Surrogate-model predictions for known or invented materials.

crystal & space group & method & reflectance at 650 nm [%] \\
\hline
AgCrTe4 & #10 & ML-r2SCAN & 48.6 \\
InSr3Zn8 & #160 & ML-r2SCAN & 76.3 \\
Ga2H2Sr & #164 & ML-r2SCAN & 41.2 \\
BeCaP2 & #38 & ML-r2SCAN & 33.1 \\
Ag4InMnS8 & #216 & ML-r2SCAN & 20.5 \\
CaCo3Fe3SrY2 & #160 & ML-r2SCAN & 51.8 \\
AlCu4Mg8 & #2 & ML-r2SCAN & 80.9 \\
Au6LaPd6 & #71 & ML-r2SCAN & 56.9 \\